Estimates, from a fitted model

# ML-estimated forbidden gap [eV]; ML-estimated static dielectric constant; ML-estimated average atomic volume [Å³ per atom]; ML-estimated incompressibility [GPa]; ML-estimated linear thermal expansion coefficient [10⁻⁶ K⁻¹]
Ir$_{0.67}$Se$_{1.96}$Te$_{0.04}$ | 0.71 15.5 20.1 90 11.0
Ba2Tl1.1Sb0.9O5 | 2.85 21.4 17.43 80 13.5
Zn$_{0.2}$Sr$_{0.8}$O | 4.40 13.4 15.55 100 13.8
Fe$_{0.25}$Au$_{0.75}$Cl$_3$ | 1.83 5.3 26.1 15 26.6
KHo(SeO3)2 | 4.91 8.5 16.39 33 22.6
Hg$_3$Bi$_2$(SeCl$_4$)$_2$ | 3.09 21.6 27.3 24 27.9
Cs$_3$VW$_3$O$_{13}$ | 2.69 14.6 17.06 50 15.8
La$_{1.6}$Tb$_{0.4}$S$_3$ | 2.25 19.6 24.5 76 12.6